* amorphous Ga$_{0.59}$Zn$_{0.23}$Al$_{0.18}$O$_{1.385}$: ML-r2SCAN+rVV10 (remark: a learned potential made the glass) energy of formation -2.14 eV atom⁻¹